Machine-learning estimates, not calculations

ML-estimated HSE06 predicts that the Si–C complex (Si(As)–C(Ga)) in ZB GaAs has an E_b (positive if bound) for Fermi energy at the valence band edge of 0.94 eV.